Machine-learning estimates, not calculations

estimated HSE06 run on β-Ga2O3, nearest-neighbour configuration of a single N interstitial and a single B atom replacing Ga (remark: shallow levels aren't counted) finished: distance of the 0/-1 level below the conduction band = 1.22 eV
ML-predicted HSE06 run on theta-Al2O3 (C2/m), niobium replacing an aluminum atom beside beryllium substituting for aluminum (remark: shallow levels aren't counted) finished: energy of the +2/+1 transition above the valence band top = 0.02 eV
estimated HSE06 run on zinc-blende ZnSe, Se monovacancy and La on the Zn sublattice side by side (remark: shallow levels aren't counted) finished: CBM-referenced depth of ε(+3/+1) = 1.56 eV
surrogate HSE06 run on zinc-blende AlAs, C_As-V_As pair [-2] finished: long-range migration barrier = 2.57 eV
ML-HSE06 run on wurtzite ZnO (P63mc), Mo on Zn's site next to Sb on Zn's site (remark: shallow levels aren't counted) finished: +4/+3 level, VBM-referenced = 0.96 eV
surrogate HSE06 run on rutile GeO2, Cu atom at an interstitial site next to interstitial Cu (remark: shallow levels aren't counted) finished: ε(+1/0) referenced to the valence band edge = 3.37 eV
ML-HSE06 run on HfO2 (Pca21), Al on Hf's site next to interstitial N (remark: shallow levels aren't counted) finished: depth of the +3/+2 level below the CBM = 5.11 eV
ML-predicted HSE06 run on ZrO2, substitutional Mg on the Zr sublattice diffusing with a Zr vacancy in the -6 charge state, tetragonal finished: diffusion barrier = 2.64 eV